Machine-learning estimates, not calculations

Pmmn Cu3Al(100) on Fddd Ag2SeO4(001) was studied in ML-predicted r²SCAN+rVV10 (remark: this method failed a lab check: work of separation), where its work of separation W<sub>sep</sub> equals 2 J/m2.
Within ML-predicted r²SCAN+rVV10, a MgSe<sub>2</sub>(100) (Pa-3)/ZnS(110) (F-43m) stack is found to have a work of separation W<sub>sep</sub> of 0.39 J/m2.
the Ni(001)/TaSi<sub>2</sub>(11−21) (C40 type) interface was studied in ML-predicted r²SCAN+rVV10 (remark: this method has passed no lab check, and failed one on pairs that react), where its work of separation W<sub>sep</sub> equals 4.77 J/m2.
Within ML-predicted r²SCAN+rVV10, a MnIr(101) (P4/mmm)/Ta<sub>3</sub>AlC<sub>2</sub>(0001) (P6<sub>3</sub>/mmc) stack is found to have a work of separation W<sub>sep</sub> of 5.01 J/m2.
Within ML-predicted r²SCAN+rVV10, a Lu(10-10) (P6<sub>3</sub>/mmc)/CaAg(001) (Cmcm) stack is found to have a work of separation W<sub>sep</sub> of 1.83 J/m2.
a HfTe<sub>5</sub>(010) (Cmcm)/Nb(110) (Im-3m) stack was studied in ML-predicted r²SCAN+rVV10, where its work of separation W<sub>sep</sub> equals 1.78 J/m2.
Co(0001) on MoSi-ended Mo3Si(001) (A15 structure) was studied in ML-predicted r²SCAN+rVV10 (remark: this method has passed no lab check, and failed one on pairs that react), where its work of separation W<sub>sep</sub> equals 4.48 J/m2.
Within ML-predicted r²SCAN+rVV10, a Ni<sub>3</sub>Si(110) (Pm-3m)/Fe<sub>3</sub>Si(111) (Fm-3m) stack is found to have a work of separation W<sub>sep</sub> of 5.33 J/m2.